Machine-learning estimates for real and hypothetical materials:

With ML-r2SCAN with HSE06 band edges, we obtain for LaIr5 on 3C-SiC(110) (remark: this method failed a lab check) an Ec − EF at the interface of 0.54 eV.
Calculations on the interface between Sc5Si3 and diamond(001) with ML-r2SCAN with HSE06 band edges (remark: this method failed a lab check) yield an Ec − EF at the interface of 3.96 eV.
Calculations on ScIr on Si(110), with segregated Te with ML-r2SCAN with HSE06 band edges (remark: this method failed a lab check) yield an Ec − EF at the interface of 0.20 eV.
Calculations on Zr3Cu4Si2 on AlGaN2(10-10) with ML-r2SCAN with HSE06 band edges (remark: this method failed a lab check) yield an Ec − EF at the interface of 1.60 eV.
Calculations on the interface between WP2 and SiGe(110) with ML-r2SCAN with HSE06 band edges (remark: this method failed a lab check) yield an Ec − EF at the interface of 0.61 eV.
Calculations on the interface between Cu2As and AlN(000-1) with ML-r2SCAN with HSE06 band edges (remark: this method failed a lab check) yield an Ec − EF at the interface of 3.58 eV.
With ML-r2SCAN with HSE06 band edges, we obtain for the interface between PdCu and AlGaN2(0001) (remark: this method failed a lab check) an Ec − EF at the interface of 1.89 eV.
Calculations on YNi on GaN(0001) with ML-r2SCAN with HSE06 band edges (remark: this method failed a lab check) yield an Ec − EF at the interface of 0.75 eV.